Machine-learning estimates for materials that may not exist:

We ran ML-r2SCAN+rVV10 with HSE06 band edges on Pa-3 CuS₂(110) on top of P3₁21 GeO₂(01-11), lattice match 2 (remark: this method failed a lab check) and found that its n-type Schottky barrier is 1.8 eV.
When Fd-3m LaRh2(111) on F-43m GaSb(110) is calculated with ML-r2SCAN+rVV10 with HSE06 band edges (remark: this method failed a lab check), the n-type Schottky barrier is 0.5 eV.
We ran ML-r2SCAN+rVV10 with HSE06 band edges on P6/mmm YSi₂(11-20) on top of Fm-3m CaS(100) (remark: this method failed a lab check) and found that its n-type Schottky barrier is 1.0 eV.
We ran ML-r2SCAN+rVV10 with HSE06 band edges on P4/nmm CuMnAs(100) on top of P-4m2 Si₃Ge(112) [diamond structure (110)] (remark: this method failed a lab check) and found that its n-type Schottky barrier is 0.5 eV.
We ran ML-r2SCAN+rVV10 with HSE06 band edges on Fm-3m ZrN(100) on top of Fd-3m Si(110) (remark: this method failed a lab check) and found that its n-type Schottky barrier is 0.9 eV.
We ran ML-r2SCAN+rVV10 with HSE06 band edges on P6/mmm LaZn₅(0001) on top of I4/mmm Bi₂O₂Te(103) (remark: this method failed a lab check) and found that its n-type Schottky barrier is -0.5 eV.
We ran ML-r2SCAN+rVV10 with HSE06 band edges on P4/nmm ZrSiSe(001) on top of I4₁/amd HfSiO₄(100) (remark: this method failed a lab check) and found that its n-type Schottky barrier is 2.9 eV.
When Fm-3m Pd(111) on top of Fm-3m NaH(100) is calculated with ML-r2SCAN+rVV10 with HSE06 band edges (remark: this method failed a lab check), the n-type Schottky barrier is 1.6 eV.
When C2 Ni₅Ge₃(100) on top of Fm-3m MgO(100) is calculated with ML-r2SCAN+rVV10 with HSE06 band edges (remark: this method failed a lab check), the n-type Schottky barrier is 3.4 eV.
We ran ML-r2SCAN+rVV10 with HSE06 band edges on Fm-3m Al(100) on top of Pnma Sr₃SiO(100) (remark: this method failed a lab check) and found that its n-type Schottky barrier is 0.8 eV.
When P6₃/mmc Ti₃Al(0001) on top of P4₂/mnm SnO₂(100) is calculated with ML-r2SCAN+rVV10 with HSE06 band edges (remark: this method failed a lab check), the n-type Schottky barrier is -0.6 eV.
When P42/mnm IrO2(100) on P21/c As2Se3(010) is calculated with ML-r2SCAN+rVV10 with HSE06 band edges (remark: this method failed a lab check), the n-type Schottky barrier is 1.4 eV.
We ran ML-r2SCAN+rVV10 with HSE06 band edges on Pm-3m ZrRu(100) on top of F-43m ScNiSb(110) (remark: this method failed a lab check) and found that its n-type Schottky barrier is 0.4 eV.
We ran ML-r2SCAN+rVV10 with HSE06 band edges on R-3m Ti₈C₅(01-12) on top of P-3m1 La₂O₂Se(0001) (remark: this method failed a lab check) and found that its n-type Schottky barrier is 0.7 eV.
When Pm-3m TaIr₃(110) on top of Pm-3m LaAlO₃(110) is calculated with ML-r2SCAN+rVV10 with HSE06 band edges (remark: this method failed a lab check), the n-type Schottky barrier is 1.3 eV.
When Fm-3m Ag(110) on top of Pm-3m KMgH₃(100) is calculated with ML-r2SCAN+rVV10 with HSE06 band edges (remark: this method failed a lab check), the n-type Schottky barrier is 1.2 eV.